# ML estimates for materials that may not exist (not first-principles results)

ML-r²SCAN+rVV10 shifted to the HSE06 gap gives MgH15C11IO8 (Cm) a birefringence at a wavelength of 589 nm of 0.227.

ML-HSE06+D3 predicts that Ga2MgS4 (R-3m) has a cell volume per atom of 20.0 Å³/atom.